Machine-learning estimates, not calculations

polar orthorhombic HfO2, substitutional Lu on the Hf sublattice next to a Na atom at an interstitial site | ML-predicted HSE06 (remark: shallow levels aren't counted) | transition level above valence band (+1/0): 0.42 eV